## Ho4PtS5Sc3 [Pmma, orthorhombic]
ML-DFT (r2SCAN) results
reflectance (450 nm): 27.4 %

## AgS2Tl [R-3m, rhombohedral]
ML-r2SCAN+rVV10 results
reflectance (450 nm): 37.1 %

## GeN3Sc4 [P63/mmc, hexagonal]
ML-DFT (r2SCAN) results
reflectance (450 nm): 30.8 %

## YSc5 [P-62m]
ML-DFT (r2SCAN) results
reflectance (450 nm): 54.5 %

## Cu5PSn [P4/mmm, tetragonal]
ML-DFT (r2SCAN) results
reflectance (450 nm): 47.5 %

## Cu5Zn3 [I-4m2, tetragonal]
ML-DFT (r2SCAN) results
reflectance (450 nm): 50.4 %

## NO3V2Y6 [C2/m, monoclinic]
ML-DFT (r2SCAN) results
reflectance (450 nm): 39.5 %

## MgRuSn3 [C2/m, monoclinic]
ML-DFT (r2SCAN) results
reflectance (450 nm): 54.7 %

## Co3Fe3GdIr2Si2 [I222, orthorhombic]
ML-DFT (r2SCAN) results
reflectance (450 nm): 52.1 %

## Hf2W [I41/amd]
ML-DFT (r2SCAN) results
reflectance (450 nm): 49.5 %

## AsLa4Te3 [P4/mmm, tetragonal]
ML-r2SCAN+rVV10 results
reflectance (450 nm): 24.0 %

## Zn2Nb3Ga [C2/c]
ML-DFT (r2SCAN) results
reflectance (450 nm): 51.9 %

## Cr2NbPt3 [P4/mmm, tetragonal]
ML-DFT (r2SCAN) results
reflectance (450 nm): 58.0 %

## Ni2SiTe4 [C2/m, monoclinic]
ML-r2SCAN+rVV10 results
reflectance (450 nm): 46.9 %

## Hf4Ir5Ru35Ta28V8 [R3m, rhombohedral]
ML-DFT (r2SCAN) results
reflectance (450 nm): 56.8 %

## Ca2Rh2Ti [Cmmm, orthorhombic]
ML-DFT (r2SCAN) results
reflectance (450 nm): 45.0 %

## Ca4F19Mg6 [I23, cubic]
ML-DFT (r2SCAN) results
reflectance (450 nm): 5.3 %

## Cu8Ga3La3 [C2/m, monoclinic]
ML-DFT (r2SCAN) results
reflectance (450 nm): 52.7 %

## HfTaSnC [P-6m2]
ML-DFT (r2SCAN) results
reflectance (450 nm): 45.5 %

## SnTaV [Cmm2, orthorhombic]
ML-DFT (r2SCAN) results
reflectance (450 nm): 51.2 %

## MgPt3Zr12 [R3m, rhombohedral]
ML-DFT (r2SCAN) results
reflectance (450 nm): 55.5 %

## Ga3PdScSi2Y2 [Amm2, orthorhombic]
ML-DFT (r2SCAN) results
reflectance (450 nm): 53.1 %

## Ge2OsRhSr [P4/nmm, tetragonal]
ML-DFT (r2SCAN) results
reflectance (450 nm): 48.6 %

## RhRu5Ti2 [Pbam, orthorhombic]
ML-DFT (r2SCAN) results
reflectance (450 nm): 67.0 %